These calculated values have been blurred a little, so none is exact.

If you need the energy with respect to the main interfacial site when replacing Ge in the germanium interior for bismuth occupying the germanium site at the interface of GaAs grown on (001)-oriented germanium (1.55×10¹⁴ per cm²), approximate HSE06 gives about 0.1 eV.
Checked the approximate r2SCAN energy of an interstitial at the interface relative to the main interface site for Na as an interstitial at the interface of Si0.75Ge0.25 on Si(110) (1.19×10¹⁴ per cm²) (remark: the alloy is an ordered stand-in) and got about -0.08 eV.
Density functional theory with approximate HSE06 puts the energy change on moving the impurity from the main interface site to the Sb site in the first atomic layer of GaSb for the Se-on-Sb substitutional defect at the interface of InAs on (001)-oriented GaSb (1.33×10¹⁴ per cm²) at 0.0 eV.
In approximate HSE06, the relative energy (Ga site in the 2nd atomic layer of GaSb vs. main interface site) associated with the Al-on-Ga substitutional defect at the interface of InAs on (001)-oriented GaSb (1.33×10¹⁴ per cm²) is about 0.03 eV.
Method: approximate r2SCAN; property: energy of the impurity replacing In in the third atomic layer of InP with respect to the main interface site; structure: Si in place of Al or In at the interface of In0.5Al0.5As on InP(001) (1.43×10¹⁴ per cm²); value: about 0.0 eV.
Within approximate HSE06, the relative energy (Al site in bulk-like AlAs vs. main interface site) for substitutional Mn on the Al or Ga site at the AlAs/GaAs(001) heterointerface (1.56×10¹⁴ per cm²) comes to 0.1 eV.
Note that the approximate HSE06 relative energy (Ga site in bulk-like GaN vs. main interface site) for substitutional Fe on the Ga or In site at the In0.25Ga0.75N/GaN(0001) heterointerface (2.85×10¹⁴ per cm²) (remark: a nearly equal site gives another shift) is about 0.04 eV.
Going by approximate HSE06, the relative energy (As site in bulk-like In0.25Ga0.75As vs. main interface site) for the Bi-on-As substitutional defect at the interface of In0.25Ga0.75As on (001)-oriented GaAs (1.56×10¹⁴ per cm²) should be 0.00 eV.
The approximate r2SCAN functional places the total energy with the impurity replacing Ge in the first atomic layer of Ge minus that with it at the main interface site for Al replacing Ge or Si at the interface between Ge and the Si(111) substrate (1.95×10¹⁴ per cm²) at about 0.10 eV.
The approximate HSE06 value of the energy of an interstitial at the interface relative to the main interface site for the chlorine interstitial at the interface between Al0.25Ga0.75As and the GaAs(001) substrate (1.56×10¹⁴ per cm²) is 0.0 eV.
Property: relative energy (In site in bulk-like InP vs. main interface site); system: substitutional Mn on the Ga or In site at the In0.5Ga0.5As/InP(001) heterointerface (1.43×10¹⁴ per cm²); approximate HSE06 value: 0.0 eV.
The short answer is that the approximate r2SCAN E_rel (substitutional, Ge atomic layer 3, main interface site = 0) for antimony occupying the germanium site at the interface of GaAs grown on (001)-oriented germanium (1.55×10¹⁴ per cm²) is 0.1 eV.
For substitutional Ga on the Al or In site at the In0.5Al0.5As/InP(001) heterointerface (1.43×10¹⁴ per cm²), the approximate HSE06 relative energy (Al site in bulk-like In0.5Al0.5As vs. main interface site) is 0.08 eV.
The predicted energy of an interstitial at the interface relative to the main interface site for interstitial copper at the interface of germanium grown on (111)-oriented silicon (1.95×10¹⁴ per cm²) (remark: another sort of site lies lower), using approximate HSE06, is 0.00 eV.
Approximate r2SCAN | substitutional Mn on the Al or Ga site at the Al0.25Ga0.75N/GaN(0001) heterointerface (2.85×10¹⁴ per cm²) | relative energy (Ga site in bulk-like Al0.25Ga0.75N vs. main interface site) | about -0.01 eV
